Rough figures, taken from calculations and perturbed at random

Task: estimate the approximate hybrid DFT (HSE06) result for Hf-site In next to O-site F in monoclinic HfO₂ (P2₁/c).
Answer: association energy for F_O[−1] + In_Hf[−1] → (F_O-In_Hf)[−2] (positive if bound) 1.31 eV

Task: estimate the approximate hybrid DFT (HSE06) result for a Si monovacancy next to Si-site Ti in 4H-SiC (P6₃mc) (remark: Ti_Si–v_Si(-1) can rearrange into a lower defect; Ti_Si–v_Si can rearrange into a lower defect; v_Si can rearrange into a lower defect).
Answer: association energy for Ti_Si[0] + V_Si[−1] → (Ti_Si-V_Si)[−1] (positive if bound) 0.37 eV

Task: estimate the approximate hybrid DFT (HSE06) result for an interstitial Li atom next to Ga-site Li in wurtzite GaN.
Answer: association energy for neutral pair from neutral constituents (positive if bound) 4.15 eV

Task: estimate the approximate hybrid DFT (HSE06) result for O-site F next to Al-site Ca in alpha-Al₂O₃.
Answer: association energy for Ca_Al[−1] + F_O[+1] → (Ca_Al-F_O)[0] (positive if bound) 0.78 eV